Approximate values from a learned model for possibly hypothetical materials (not first-principles results).

Cd2Bi2O5 (Pnma), (100) surface by ML-r²SCAN → ionization energy 5.47 eV
ThMo₇S₁₆ (P6̄m2, No. 187) by ML-vdW-DF3-opt2 → predicted bandgap 0.00 eV
K₂TiF₆ (Fm3̄m, No. 225), (110) facet by ML-r²SCAN → surface energy 0.18 J/m²
InAl2GeO6 (R-3), (0001) surface, from the bulk band edges by ML-r2SCAN+U → ionization energy 5.41 eV
MgSiAsP (Cc, No. 9), arsenic vacancy by ML-DD-RSH-CAM (remark: further charges may be stable) → (0/-) thermodynamic transition level above the valence band edge 1.26 eV
Ta2O5(CO2) (P21/c) by ML-r2SCAN+rVV10 → electron band mass 0.96 m_e
Ti₄Al₁₃ (C2/m, No. 12) by ML-r²SCAN → shear modulus μ 85 GPa
Ag₃SbO₄ (P4₁22, No. 91) by ML-r²SCAN → clamped-ion permittivity ε∞ computed with the r2SCAN functional 6.04
LaAg3P2S8 (C2/c) by ML-r²SCAN → clamped-ion permittivity ε∞ computed with the r2SCAN functional 5.70
Se₈CsN₄O₂Rb (Cmme, No. 67) by ML-r2SCAN+rVV10 → electron band mass 2.05 m_e
CrIrP (I41md) by ML-r²SCAN (remark: without LO-TO splitting) → highest Γ-point phonon frequency 422 cm-1
TbSc₂Si₂ (I4/mmm, No. 139) by ML-r²SCAN (remark: 4f levels left out) → predicted bandgap 0.00 eV
Y5Si3 on ZnTe(110) by ML-r²SCAN → interface energy -0.69 J/m²
Sc₃Hf₂N (I4̄m2, No. 119), neutral nitrogen vacancy, N-rich growth conditions by ML-r²SCAN → E_form 4.35 eV
Cs₃Dy₃S₄O₂ (C222₁, No. 20), cesium-on-dysprosium antisite by ML-DD-RSH-CAM (remark: further charges may be stable; 4f levels left out) → (0/-) thermodynamic transition level above the valence band edge 1.44 eV
MgCa₄(PO₄)₃F (P6₃, No. 173), (112̄0) facet by ML-r²SCAN → surface energy 0.94 J/m²